Estimated by a model fitted to DFT

Formula & Symmetry & System & Method & Remark & Result \\
\hline
HfZrO4 & Pc & H interstitial adjacent to Sb incorporated on the Zr sublattice (H(i)–Sb(Zr)), ordered alloy structure & ML-hybrid DFT (HSE06) & - & binding energy of the complex (Sb(Zr)[0] + H(i)[-] → (Sb(Zr)–H(i))[-], positive if bound) 0.52 eV \\
α-quartz GeO2 & P3121 & F interstitial adjacent to Ga incorporated on the O sublattice (F(i)–Ga(O)) & surrogate hybrid DFT (HSE06) & - & binding energy of the complex (Ga(O)[3+] + F(i)[+] → (Ga(O)–F(i))[4+], positive if bound) 2.44 eV \\
wurtzite GaN & P63mc & interstitial Li next to interstitial N & ML-estimated hybrid DFT (HSE06) & - & binding energy of the complex (EF at the CBM, positive if bound) 1.4 eV \\
monoclinic HfO2 & - & Y incorporated on the Hf sublattice adjacent to Br incorporated on the O sublattice (Y(Hf)–Br(O)) & surrogate hybrid DFT (HSE06) & - & binding energy of the complex (Br(O)[0] + Y(Hf)[-] → (Br(O)–Y(Hf))[-], positive if bound) 0.4 eV \\
rutile TiO2 & - & P incorporated on the Ti sublattice adjacent to Ga incorporated on the Ti sublattice (P(Ti)–Ga(Ti)) & ML-hybrid DFT (HSE06) & - & binding energy of the complex (Ga(Ti)[+] + P(Ti)[+] → (Ga(Ti)–P(Ti))[2+], positive if bound) 0.31 eV \\
m-ZrO2 & - & O self-interstitial adjacent to La incorporated on the Zr sublattice (O(i)–La(Zr)) & ML-hybrid DFT (HSE06) & shallow levels aren't counted & (2+/+) thermodynamic transition level below the conduction band edge 4.65 eV \\
Al2O3 & R-3c & W migration by the vacancy mechanism, corundum, on Al's site, paired with a vacancy of Al, charge -2 & ML-estimated DFT (r2SCAN) & - & migration barrier 2.82 eV \\
4H-SiC & - & Co interstitial adjacent to Br incorporated on the C sublattice (Co(i)–Br(C)) & surrogate hybrid DFT (HSE06) & shallow levels aren't counted & (4+/3+) thermodynamic transition level above the valence band edge 0.9 eV \\
C & Fd-3m & La migration by the vacancy mechanism, diamond-cubic, on C's site, paired with a vacancy of C, charge +1 & surrogate hybrid DFT (HSE06) & - & migration barrier 10.3 eV \\
beta-Ga2O3 & C2/m & As on Ga's site next to interstitial Cr & surrogate hybrid DFT (HSE06) & - & binding energy of the complex (As(Ga)[2+] + Cr(i)[2+] → (As(Ga)–Cr(i))[4+], positive if bound) -1.22 eV \\
β-Si3N4 & P63/m & K interstitial adjacent to Ba incorporated on the Si sublattice (K(i)–Ba(Si)) & surrogate hybrid DFT (HSE06) & shallow levels aren't counted & (0/-) thermodynamic transition level above the valence band edge 1.84 eV \\
MgO & - & Ti incorporated on the Mg sublattice adjacent to Cl incorporated on the O sublattice (Ti(Mg)–Cl(O)) & estimated hybrid DFT (HSE06) & - & binding energy of the complex (neutral pair from neutral constituents, positive if bound) 0.62 eV \\
diamond-cubic Ge & Fd-3m & S on Ge's site next to interstitial O & surrogate hybrid DFT (HSE06) & shallow levels aren't counted & (+/0) thermodynamic transition level above the valence band edge 0.3 eV \\
zinc-blende SiGe & F-43m & O incorporated on the Ge sublattice adjacent to C incorporated on the Si sublattice (O(Ge)–C(Si)), ordered alloy structure & estimated hybrid DFT (HSE06) & shallow levels aren't counted & (+/0) thermodynamic transition level above the valence band edge 0.45 eV \\
α-quartz SiO2 & - & Mg(i) migration, neutral & ML-DFT (r2SCAN) & - & migration barrier 0.66 eV \\
GaSb & - & V(Ga)-mediated P(Ga) diffusion, -1 charge state & ML-DFT (r2SCAN) & - & migration barrier 1.91 eV \\
AlN & - & missing Al atom adjacent to Fe incorporated on the Al sublattice (V(Al)–Fe(Al)) & surrogate hybrid DFT (HSE06) & - & binding energy of the complex (EF at the CBM, positive if bound) -1.28 eV \\
GaAs & - & K interstitial adjacent to F incorporated on the As sublattice (K(i)–F(As)) & estimated hybrid DFT (HSE06) & - & binding energy of the complex (F(As)[0] + K(i)[+] → (F(As)–K(i))[+], positive if bound) 0.64 eV \\
InGaZnO4 & P2/m & Ta incorporated on the Ga sublattice adjacent to Nb incorporated on the Ga sublattice (Ta(Ga)–Nb(Ga)), ordered alloy structure & ML-hybrid DFT (HSE06) & - & binding energy of the complex (Nb(Ga)[2+] + Ta(Ga)[2+] → (Nb(Ga)–Ta(Ga))[4+], positive if bound) -0.94 eV \\
diamond cubic Si & Fd-3m & Be on Si's site next to interstitial Mn & surrogate hybrid DFT (HSE06) & - & binding energy of the complex (neutral pair from neutral constituents, positive if bound) 3.47 eV \\
ZnSe & - & Sc incorporated on the Zn sublattice adjacent to Al incorporated on the Zn sublattice (Sc(Zn)–Al(Zn)) & estimated hybrid DFT (HSE06) & - & binding energy of the complex (neutral pair from neutral constituents, positive if bound) -0.28 eV \\
bixbyite In2O3 & - & Ga incorporated on the In sublattice adjacent to Ca incorporated on the In sublattice (Ga(In)–Ca(In)) & ML-estimated hybrid DFT (HSE06) & - & binding energy of the complex (Ca(In)[+] + Ga(In)[0] → (Ca(In)–Ga(In))[+], positive if bound) 0.43 eV \\
InP & - & Se incorporated on the P sublattice adjacent to F incorporated on the P sublattice (Se(P)–F(P)) & estimated hybrid DFT (HSE06) & - & binding energy of the complex (F(P)[0] + Se(P)[+] → (F(P)–Se(P))[+], positive if bound) 0.48 eV \\